Estimates for ideal, clean interfaces

When NbIr (101) on top of K2PdCl6 (100) is calculated with ML-r2SCAN+rVV10 (remark: this method failed a lab check: work of separation), the work of interfacial separation is 1.33 J/m2.
When R-3m As(0001) on P63/mmc NiSb(10-11) is calculated with ML-r2SCAN+rVV10, the work of interfacial separation is 1.18 J/m2.
When Na (110) on top of BaPd (010) is calculated with ML-r2SCAN+rVV10, the work of interfacial separation is 0.46 J/m2.
We ran ML-r2SCAN+rVV10 on ScSi (001) on top of FeCo (110) and found that its work of interfacial separation is 3.13 J/m2.
When Fe3Al (110) on top of Rb2TeCl6 (110) is calculated with ML-r2SCAN+rVV10 (remark: this method failed a lab check: work of separation), the work of interfacial separation is 1.65 J/m2.
We ran ML-r2SCAN+rVV10 on NbBO4 (100) on top of HfSe2 (0001) and found that its work of interfacial separation is 0.27 J/m2.
When CuAu (110) on top of MoC (11-20) is calculated with ML-r2SCAN+rVV10, the work of interfacial separation is 3.02 J/m2.
We ran ML-r2SCAN+rVV10 on Ta (100) on top of Y2GeO5 (10-1) (remark: this method failed a lab check: work of separation) and found that its work of interfacial separation is 2.47 J/m2.
When MoP (10-10) on top of TiTc (110) is calculated with ML-r2SCAN+rVV10, the work of interfacial separation is 4.58 J/m2.
We ran ML-r2SCAN+rVV10 on Ru (0001) on top of ZnSe (100) (remark: this method failed a lab check: work of separation) and found that its work of interfacial separation is 2.14 J/m2.
When LaS (100) on top of SrZn2P2 (0001) is calculated with ML-r2SCAN+rVV10 (remark: this method failed a lab check: work of separation), the work of interfacial separation is 0.96 J/m2.
When Nb (110) on top of V3Si (111) is calculated with ML-r2SCAN+rVV10, the work of interfacial separation is 4.21 J/m2.
We ran ML-r2SCAN+rVV10 on CoSi (110) on top of Pd3S (001) and found that its work of interfacial separation is 3.12 J/m2.
When YAg (100) on top of YB4 (001) is calculated with ML-r2SCAN+rVV10, the work of interfacial separation is 5.78 J/m2.
When Ti5Si3 (10-10) on top of Cs2TeCl6 (110) is calculated with ML-r2SCAN+rVV10 (remark: this method failed a lab check: work of separation), the work of interfacial separation is 2.74 J/m2.
When Fm-3m Pt(110) on I-43d Cu15Si4(110) is calculated with ML-r2SCAN+rVV10, the work of interfacial separation is 4.39 J/m2.
We ran ML-r2SCAN+rVV10 on P4/nmm ZrS(001) on I41/a CaWO4(001) (remark: this method failed a lab check: work of separation) and found that its work of interfacial separation is 1.22 J/m2.
We ran ML-r2SCAN+rVV10 on V3Sn (100) on top of ScTaO4 (110) (remark: this method failed a lab check: work of separation) and found that its work of interfacial separation is 1.91 J/m2.
We ran ML-r2SCAN+rVV10 on Co2Al9 (001) on top of TiRe (100) and found that its work of interfacial separation is 5.35 J/m2.
We ran ML-r2SCAN+rVV10 on ZrTe3 (001) on top of Nb2B3 (010) and found that its work of interfacial separation is 2.12 J/m2.
We ran ML-r2SCAN+rVV10 on Pm-3m LaSn3(100) on F-43m AlP(100) (remark: this method failed a lab check: work of separation) and found that its work of interfacial separation is 1.48 J/m2.
We ran ML-r2SCAN+rVV10 on NbSb2 (10-1) on top of Sn (110) and found that its work of interfacial separation is 1.07 J/m2.
We ran ML-r2SCAN+rVV10 on the Pd (001)–Sr-terminated orthorhombic perovskite-structured SrHfO3 (010) interface (remark: this method failed a lab check: a work of adhesion's change between two substrates) and found that its work of separation (WoS) is 1.28 J/m2.
When Na (100) on top of HfSe3 (001) is calculated with ML-r2SCAN+rVV10 (remark: this method failed a lab check: work of separation), the work of interfacial separation is 1.15 J/m2.
We ran ML-r2SCAN+rVV10 on the Fe (110)–cubic perovskite-structured KMgF3 (110) interface (remark: this method failed a lab check: a work of adhesion's change between two substrates) and found that its work of separation (WoS) is 0.7 J/m2.
When NdGaO3 (110) on top of CuGaS2 (103) is calculated with ML-r2SCAN+rVV10, the work of interfacial separation is 1.07 J/m2.
We ran ML-r2SCAN+rVV10 on Pt3Si (110) on top of Na2HgO2 (110) (remark: this method failed a lab check: work of separation) and found that its work of interfacial separation is 1.19 J/m2.
We ran ML-r2SCAN+rVV10 on F-43m InAs(110) on I-42d CdSnAs2(110) and found that its work of interfacial separation is 1.35 J/m2.
When the Nb (110)–andalusite-structured Al2SiO5 (101) interface is calculated with ML-r2SCAN+rVV10 (remark: this method failed a lab check: a work of adhesion's change between two substrates), the work of separation (WoS) is 1.59 J/m2.
When Ni (110) on top of NbC (100) is calculated with ML-r2SCAN+rVV10, the work of interfacial separation is 3.03 J/m2.
When R3m InSe(0001) on I-42d SiO2(110) is calculated with ML-r2SCAN+rVV10, the work of interfacial separation is 0.59 J/m2.
We ran ML-r2SCAN+rVV10 on Mo (111) on top of Cd2GeAs4 (100) (remark: this method failed a lab check: work of separation) and found that its work of interfacial separation is 2.89 J/m2.